Formula  Symmetry  System  Functional  Remark  Result
orthorhombic YCuS2(100)/rhombohedral AlF3(01-12) heterostructure  -  -  ML-r2SCAN+rVV10 with HSE06 band edges  -  valence offset (film less substrate) 6.06 eV
Be2Fe contact on ZnO(0001)  -  -  ML-r2SCAN with HSE06 band edges  this method failed a lab check  electron barrier -0.94 eV
Si0.68Y0.29Al0.03O1.27N0.38 glass  -  -  ML-r²SCAN  a learned potential made the glass  formation energy -2.70 eV/atom
orthorhombic IrGe(001)/cubic Bi4Si3O12(110) stack  -  -  ML-r2SCAN+rVV10 with HSE06 band edges  this method failed a lab check  electron barrier 2.24 eV
TeP2S  P-1, No. 2  temperature: 300  ML-r2SCAN+rVV10  -  mean lattice thermal conductivity with one isotope of each element at 300 K by the Boltzmann equation in r2SCAN 1.86 W/(m K)
Cmcm NiB(010) on Pnma CuSbS2(001)  -  -  ML-r2SCAN+rVV10 with HSE06 band edges  this method failed a lab check  electron barrier 0.70 eV
LaSF  Pnma, No. 62  -  ML-HSE  -  predicted band gap 3.38 eV
Ba2Fe2OS2F2  I4/mmm, No. 139  -  ML-r2SCAN and HSE06  -  static permittivity 15.1
Mg2HgTe3  Cc, No. 9  -  ML-r²SCAN  -  shear modulus 13.7 GPa
interface of β-Al0.75In0.5Ga0.75O3 with β-(AlxGa1−x)2O3 (x = 0.125) on β-Al0.5Ga1.5O3(001)  -  -  an ML model of a dielectric-dependent hybrid + SOC  this method failed a lab check  hole barrier from the first layer into the second 0.18 eV
ScGa14N15  Cmc21, No. 36  -  ML-r²SCAN  without LO-TO splitting  top optical phonon 727 cm⁻¹
Hf2Si contact on AlGaSb2(110)  -  -  ML-r2SCAN with HSE06 band edges  this method failed a lab check  electron barrier 0.38 eV
interface of InxAl1−xAs (x = 0.0625) with AlxGa1−xAs (x = 0.5625) on GaAs(110)  -  -  ML-HSE06 + SOC  this method failed a lab check  electron barrier from the first layer into the second 0.23 eV
(010)-oriented CaPtGa2 surface  Cmcm, No. 63  -  ML-r²SCAN  -  work function 2.69 eV
Mo(110) deposited on HfSiO4(100)  -  -  ML-r2SCAN+rVV10  this method failed a lab check  work of separation 1.38 J/m²
monolayer SnO on Al(110)  -  -  ML-r2SCAN+rVV10 with HSE06 band edges  this method failed a lab check  electron barrier 1.63 eV
Hf2ScZn4WAu9  Amm2, No. 38  -  ML-r²SCAN  -  energy of formation -0.35 eV per atom
interface of Al0.125Ga0.875As0.5625Sb0.4375 with GaP1−xSbx (x = 0.875) on InP(110)  -  -  ML-HSE06 + SOC  this method failed a lab check  electron barrier from the first layer into the second 0.23 eV
PtO2  P42/mnm  O and Pt on each other's sites, charge: 0  ML-r²SCAN  -  energy to exchange two nearby atoms 8.80 eV
MgMoSnGa  F-43m  -  ML-r²SCAN  -  energy of formation 0.14 eV per atom
(100)-oriented Ir4GaGe4 surface  P-4c2, No. 116  -  ML-r²SCAN  -  work function 4.81 eV
C16H14N4O2  P4/nmm, No. 129  -  ML-r2SCAN+rVV10  -  hole mass 5.9 m_e
SiO2-TiO2-Ta2O5 glass (29.2 mol% TiO2 and 12.4 mol% Ta2O5, balance SiO2)  -  -  an ML model of a learned potential  -  density 3.62 g/cm³
(101)-oriented CaBeH4 surface  Pnma, No. 62  -  ML-r²SCAN  -  surface energy 0.47 J/m²